Machine-learning estimates, not calculations

{"compound": "α-quartz germania", "system": "F_i–C_i complex", "method": "ML-estimated HSE06", "pairing energy (energy released on pairing) for (C_i-F_i)^{-1} formed from C_i^{0} + F_i^{-1} [eV]": 0.98}
{"compound": "monoclinic hafnia", "system": "Ta_Hf–Li_Hf complex", "method": "ML-predicted HSE06", "remark": "shallow levels aren't counted", "(0/+1) level relative to the valence band maximum [eV]": 0.93}
{"compound": "SiC", "space_group": "P63mc", "system": "vanadium migration by the interstitial mechanism, 4H, charge +3", "method": "estimated HSE06", "migration barrier [eV]": 2.52}
{"compound": "wurtzite zinc oxide", "space_group": "P63mc", "system": "complex formed by vanadium at an interstitial site and a N-on-O substitution", "method": "surrogate HSE06", "pairing energy (energy released on pairing) for (N_O-vanadium_i)^{+1} formed from N_O^{-1} + vanadium_i^{+2} [eV]": 1.66}
{"compound": "Cu2O", "space_group": "Pn-3m", "system": "Si on Cu's site next to interstitial N", "method": "estimated HSE06", "pairing energy (energy released on pairing) for (Si_Cu-N_i)^{0} formed from Si_Cu^{+1} + N_i^{-1} [eV]": 1.64}
{"compound": "cubic Y2O3", "space_group": "Ia-3", "system": "N on O's site next to interstitial Cu", "method": "surrogate HSE06", "pairing energy (energy released on pairing) for neutral defects [eV]": 3.46}
{"compound": "tetragonal ZrSiO4 (zirconium silicate)", "space_group": "I41/amd", "system": "Li_i–Ca_Si complex", "method": "ML-HSE06", "pairing energy (energy released on pairing) for (Ca_Si-Li_i)^{+2} formed from Ca_Si^{+1} + Li_i^{+1} [eV]": 0.35}
{"compound": "alpha-Al2O3", "space_group": "R-3c", "system": "Hf on Al's site next to S on O's site", "method": "ML-predicted HSE06", "pairing energy (energy released on pairing) for (Hf_Al-S_O)^{-2} formed from Hf_Al^{-2} + S_O^{0} [eV]": 0.8}
{"compound": "zinc-blende ZnS", "space_group": "F-43m", "system": "Sr on Zn's site next to interstitial H", "method": "ML-estimated HSE06", "pairing energy (energy released on pairing) for Fermi level at the valence band maximum [eV]": 0.37}
{"compound": "β-gallium(III) oxide", "space_group": "C2/m", "system": "Be_i–As_Ga complex", "method": "ML-predicted HSE06", "remark": "shallow levels aren't counted", "(0/+2) level relative to the valence band maximum [eV]": 3.88}
{"compound": "wurtzite aluminum nitride", "space_group": "P63mc", "system": "Sn_Al–Mn_Al complex", "method": "ML-predicted HSE06", "remark": "shallow levels aren't counted", "(+2/+3) level relative to the valence band maximum [eV]": 0.08}
{"compound": "monoclinic InGaZnO4 (IGZO)", "space_group": "P2/m", "system": "O_i–Mg_In complex, ordered mixed crystal", "method": "estimated HSE06", "pairing energy (energy released on pairing) for neutral defects [eV]": 1.3}
{"compound": "cubic Ge (germanium)", "space_group": "Fd-3m", "system": "Sn–vacancy pair moving on the Ge sublattice, diamond-cubic, q = 0", "method": "estimated r²SCAN", "migration barrier [eV]": 1.05}
{"compound": "rhombohedral LAO", "space_group": "R-3c", "system": "Si_La–Ga_Al complex", "method": "ML-HSE06", "pairing energy (energy released on pairing) for (Ga_Al-Si_La)^{-1} formed from Ga_Al^{0} + Si_La^{-1} [eV]": 0.16}
{"compound": "HfZrO4", "space_group": "Pc", "system": "Sc on Hf's site next to Ta on Zr's site, an ordered alloy", "method": "ML-HSE06", "pairing energy (energy released on pairing) for neutral defects [eV]": 4.24}
{"compound": "cubic diamond (carbon)", "system": "V_C–Co_C complex", "method": "surrogate HSE06", "remark": "shallow levels aren't counted", "(-2/-1) level relative to the valence band maximum [eV]": 3.82}
{"compound": "hafnon (hafnium silicate)", "system": "Be_i–Si_Hf complex", "method": "ML-estimated HSE06", "pairing energy (energy released on pairing) for (Si_Hf-Be_i)^{+2} formed from Si_Hf^{0} + Be_i^{+2} [eV]": 1.34}
{"compound": "m-zirconium dioxide", "system": "Ta_Zr–Ba_Zr complex", "method": "ML-HSE06", "pairing energy (energy released on pairing) for neutral defects [eV]": 3.25}
{"compound": "rhombohedral LiTaO3 (lithium tantalate)", "space_group": "R3c", "system": "Ar_i diffusion, rhombohedral, q = 0", "method": "estimated r²SCAN", "migration barrier [eV]": 0.94}
{"compound": "zinc blende gallium phosphide", "system": "C_i–Li_Ga complex", "method": "estimated HSE06", "pairing energy (energy released on pairing) for Fermi level at the conduction band minimum [eV]": -0.44}
{"compound": "α-quartz silica", "system": "P_Si–Ge_Si complex", "method": "estimated HSE06", "pairing energy (energy released on pairing) for Fermi level at the conduction band minimum [eV]": 0.53}
{"compound": "zinc blende aluminum arsenide", "space_group": "F-43m", "system": "K_i–F_i complex", "method": "estimated HSE06", "pairing energy (energy released on pairing) for (F_i-K_i)^{+2} formed from F_i^{+1} + K_i^{+1} [eV]": -0.07}
{"compound": "zinc-blende InP", "space_group": "F-43m", "system": "Sn on In's site next to interstitial Be", "method": "ML-HSE06", "pairing energy (energy released on pairing) for neutral defects [eV]": 0.3}
{"compound": "diamond cubic silicon", "space_group": "Fd-3m", "system": "complex formed by O at an interstitial site and a substitutional vanadium impurity", "method": "estimated HSE06", "pairing energy (energy released on pairing) for (vanadium_Si-O_i)^{+1} formed from vanadium_Si^{+1} + O_i^{0} [eV]": 0.57}